- V4AlC3 (P63/mmc), (0001) surface: ML-r2SCAN meta-GGA surface energy 2.4 J/m2
- TmAg3Te3 (R-3), (11-26) surface: ML-r2SCAN meta-GGA surface energy 0.3 J/m2
- (201̄)-oriented monoclinic Hf₃ZrNb₈C₁₂ surface (C2/m): ML-r2SCAN meta-GGA surface energy 1.7 J/m2
- (001)-oriented monoclinic Li₃Mo₂As₃WO₁₈ surface (P2₁): ML-r2SCAN meta-GGA surface energy 0.2 J/m2
- (100)-oriented orthorhombic CeNb₂O₅ surface (Pbam): ML-r2SCAN meta-GGA surface energy 1.2 J/m2
- Mg3Al4C4S (P63/mmc), (11-20) surface: ML-r2SCAN+rVV10 surface energy 1.9 J/m2
- (101̄0)-oriented hexagonal Hf₆FeAs₂ surface (P6̄2m): ML-r2SCAN meta-GGA surface energy 1.7 J/m2
- (111)-oriented cubic Ta₆ReAu surface (Pm3̄): ML-r2SCAN+rVV10 surface energy 3.2 J/m2
- (101̄2)-oriented hexagonal Zr₅InSn₃ surface (P6₃/mcm): ML-r2SCAN meta-GGA surface energy 1.5 J/m2
- (111̄)-oriented monoclinic AlTeO₄ surface (P2₁/c): ML-r2SCAN meta-GGA surface energy 0.8 J/m2
- (001)-oriented tetragonal Al₄CoZn₃ surface (P4/mmm): ML-r2SCAN meta-GGA surface energy 1.0 J/m2
- MgZnSn2As4 (I-4), (110) surface: ML-r2SCAN meta-GGA surface energy 0.7 J/m2